Approximate values from a learned model:

1. Zr<sub>2</sub>Pt<sub>2</sub>InAs (I-42d): ML-r²SCAN largest harvesting figure 0.11 GPa
2. AsInS3Se (P1): ML-r²SCAN+rVV10 and r²SCAN largest harvesting figure 0.89 GPa
3. PoPd2O6 (Cm): ML-r²SCAN largest harvesting figure 6.53 GPa
4. KRuF<sub>4</sub> (P-62m): ML-r²SCAN+U and HSE06 largest harvesting figure 0.40 GPa